Properties predicted by machine learning (not simulated directly)

ML-r²SCAN predicts that Gd3Bi3Os2O14 [P63/m] has a conduction-band effective mass of 2.66 m0.
ML-HSE predicts that MoSe₄Br [No. 2] has an estimated band gap of 1.83 eV.
ML-r²SCAN+rVV10 gives amorphous Te-Ge-Sb (13 at.% Ge and 7 at.% Sb, balance Te) (remark: a learned potential made the glass) an E of 19.8 GPa.
ML-r²SCAN+rVV10 predicts that La₅Y₃P₈ [No. 166] has an unscreened plasma frequency of 0.71 eV.
ML-r²SCAN gives amorphous W64Al21Pt15 oxide (remark: a learned potential made the glass) a static dielectric constant of 8.8.
ML-r²SCAN+U gives CaCrF₅ [No. 15] a modulus of rigidity (G) of 34.8 GPa.
ML-r²SCAN+rVV10 predicts that Cs₆V₁₂P₁₃Si₄Sb₅(311) [No. 216] has a γ_surf of 0.82 J/m².
ML-r²SCAN gives a crystalline Mg₃Lu electrode on a-Al₂O₃ (remark: a learned potential made the glass) an unrelaxed work of separation of 2.54 J/m².
ML-r²SCAN with HSE06 band edges predicts that fluorine substituting for oxygen in Zn₂TiO₄ [No. 74] (at the defect's most favorable μ limit) (remark: further charges may be stable) has a formation energy ΔEf with the Fermi level at the center of the bandgap of -0.94 eV.
ML-r²SCAN gives Zr16In5Cu2Bi2Au2 [Fmmm] a modulus of rigidity (G) of 51 GPa.
ML-r²SCAN+rVV10 gives tetragonal Sr₂Nb₅O₉ (001) deposited on tetragonal BaZrN₂ (001) (remark: this method failed a lab check) a work of separation of 2.06 J/m².
ML-r²SCAN, quasi-harmonic to first order gives Li₃Na₂Br₄ [No. 166] a r2SCAN-calculated average linear thermal expansivity at room temperature of 38.0 10⁻⁶/K.